Estimated by a model fitted to DFT

Compound & Space group & System & Theory & Result \\
\hline
cubic Y$_2$O$_3$ & - & substitutional carbon impurity at the oxygen site paired with a substitutional zirconium impurity at the yttrium site & ML-predicted DFT-HSE06 & binding energy (positive if they attract) (between neutral defects) 2.79 eV \\
monoclinic Ga$_2$O$_3$ & - & gallium self-interstitial paired with a vanadium interstitial & estimated DFT-HSE06 & binding energy (positive if they attract) (Fermi level at the host's own trapped hole's level) -1.92 eV \\
m-HfO$_2$ & - & substitutional zirconium impurity at the hafnium site paired with a hydrogen interstitial & surrogate DFT-HSE06 & binding energy (positive if they attract) (between neutral defects) 0.21 eV \\
Si2N2O & Cmc21 & Li on Si's site next to a vacancy of O & ML-predicted DFT-HSE06 & binding energy (positive if they attract) (Li_Si(-1) + v_O(+2) → Li_Si–v_O(+1)) 3.87 eV \\
hexagonal BN & - & substitutional aluminum impurity at the boron site paired with a substitutional selenium impurity at the nitrogen site & ML-DFT-HSE06 & binding energy (positive if they attract) (Al_B(-1) + Se_N(0) → Al_B–Se_N(-1)) 2.99 eV \\
alpha-Al$_2$O$_3$ & R-3c & substitutional boron impurity at the aluminum site paired with a lithium interstitial & ML-DFT-HSE06 & binding energy (positive if they attract) (B_Al(0) + Li_i(+1) → B_Al–Li_i(+1)) 0.58 eV \\
diamond (C) & - & nitrogen substitutional paired with a vanadium substitutional & ML-predicted DFT-HSE06 & binding energy (positive if they attract) (between neutral defects) 3.2 eV \\
2H-WSe2 & P63/mmc & N on Se's site next to Sr on W's site & estimated DFT-HSE06 & binding energy (positive if they attract) (Fermi level at the conduction band's bottom) -0.45 eV \\
bixbyite In$_2$O$_3$ & Ia-3 & substitutional calcium impurity at the indium site paired with a substitutional nitrogen impurity at the oxygen site & ML-estimated DFT-HSE06 & binding energy (positive if they attract) (Fermi level at the host's own trapped hole's level) 1.95 eV \\
alpha-quartz GeO$_2$ & - & substitutional tantalum impurity at the germanium site paired with a missing oxygen atom & ML-DFT-HSE06 & binding energy (positive if they attract) (between neutral defects) 0.34 eV \\
α-quartz SiO$_2$ & - & substitutional calcium impurity at the silicon site paired with a potassium interstitial & estimated DFT-HSE06 & binding energy (positive if they attract) (Fermi level at the conduction band's bottom) 0.27 eV \\
zinc-blende SiGe & F-43m & Sn on Ge's site next to a vacancy of Si, an ordered alloy & ML-DFT-HSE06 & binding energy (positive if they attract) (Fermi level at the valence band's top) 0.72 eV \\
diamond cubic Si & Fd-3m & Ag on Si's site next to Se on Si's site & estimated DFT-HSE06 & binding energy (positive if they attract) (Fermi level at mid-gap) 1.91 eV \\
cubic BAs & F-43m & Li on B's site next to Si on As's site & surrogate DFT-HSE06 & binding energy (positive if they attract) (Li_B(0) + Si_As(-1) → Li_B–Si_As(-1)) 0.43 eV \\
CdTe & - & substitutional nickel impurity at the cadmium site paired with a substitutional sulfur impurity at the tellurium site & ML-DFT-HSE06 & binding energy (positive if they attract) (between neutral defects) 0.02 eV \\
wurtzite GaN & P63mc & interstitial H next to interstitial O & surrogate DFT-HSE06 & binding energy (positive if they attract) (H_i(+1) + O_i(0) → H_i–O_i(+1)) 0.94 eV \\
4H-SiC & - & substitutional sulfur impurity at the silicon site paired with a fluorine interstitial & surrogate DFT-HSE06 & binding energy (positive if they attract) (S_Si(+2) + F_i(-1) → S_Si–F_i(+1)) 1.44 eV \\
InP & - & substitutional boron impurity at the indium site paired with a substitutional antimony impurity at the indium site & ML-DFT-HSE06 & binding energy (positive if they attract) (Fermi level at the valence band's top) 0.02 eV \\
Ge & - & boron substitutional paired with a copper interstitial & ML-DFT-HSE06 & binding energy (positive if they attract) (between neutral defects) 1.13 eV \\
ZnTe & - & substitutional titanium impurity at the zinc site paired with a hydrogen interstitial & ML-estimated DFT-HSE06 & binding energy (positive if they attract) (Fermi level at mid-gap) 0.5 eV \\
anatase TiO$_2$ & - & substitutional rhenium impurity at the titanium site paired with a hydrogen interstitial & ML-estimated DFT-HSE06 & binding energy (positive if they attract) (Re_Ti(+1) + H_i(+1) → Re_Ti–H_i(+2)) -0.04 eV \\
GaP & - & substitutional lithium impurity at the gallium site paired with a nitrogen interstitial & ML-estimated DFT-HSE06 & binding energy (positive if they attract) (Li_Ga(-2) + N_i(0) → Li_Ga–N_i(-2)) 0.54 eV \\
InGaZnO4 & P2/m & vacancy of Zn next to interstitial vanadium (V, which isn't a vacancy), an ordered alloy & ML-DFT-HSE06 & binding energy (positive if they attract) (v_Zn(-2) + vanadium_i(+2) → v_Zn–vanadium_i(0)) 3.5 eV \\
ZrHfO$_4$ & Pc & substitutional indium impurity at the hafnium site paired with a substitutional silicon impurity at the zirconium site, an ordered alloy & estimated DFT-HSE06 & binding energy (positive if they attract) (In_Hf(-1) + Si_Zr(+1) → In_Hf–Si_Zr(0)) 0.44 eV \\
beta-Si$_3$N$_4$ & - & beryllium interstitial paired with a hydrogen interstitial & ML-predicted DFT-HSE06 & binding energy (positive if they attract) (Be_i(+2) + H_i(+1) → Be_i–H_i(+3)) -1.27 eV \\
antiferrodistortive TiSrO$_3$ & - & substitutional chlorine impurity at the oxygen site paired with a substitutional indium impurity at the titanium site & estimated DFT-HSE06 & binding energy (positive if they attract) (between neutral defects) 3.1 eV \\
zircon (ZrSiO$_4$) & - & substitutional cadmium impurity at the zirconium site paired with a substitutional nickel impurity at the silicon site & estimated DFT-HSE06 & binding energy (positive if they attract) (Cd_Zr(0) + Ni_Si(+1) → Cd_Zr–Ni_Si(+1)) 0.85 eV \\
wurtzite AlN & P63mc & P on Al's site next to Zn on Al's site & surrogate DFT-HSE06 & binding energy (positive if they attract) (P_Al(+2) + Zn_Al(-1) → P_Al–Zn_Al(+1)) 1.22 eV \\
zinc-blende AlAs & F-43m & Li on Al's site next to interstitial H & ML-estimated DFT-HSE06 & binding energy (positive if they attract) (between neutral defects) 2.37 eV \\
GaAs & - & antisite gallium on the arsenic sublattice paired with a fluorine interstitial & ML-DFT-HSE06 & binding energy (positive if they attract) (Ga_As(+1) + F_i(-1) → Ga_As–F_i(0)) 0.99 eV \\
ceria (CeO$_2$) & - & substitutional sodium impurity at the cerium site paired with a lithium interstitial & estimated DFT-HSE06 & binding energy (positive if they attract) (Na_Ce(0) + Li_i(+1) → Na_Ce–Li_i(+1)) 0.65 eV \\
monoclinic ZrO2 & P21/c & Sr on Zr's site next to interstitial O & ML-DFT-HSE06 & binding energy (positive if they attract) (Fermi level at the host's own trapped hole's level) 0.2 eV \\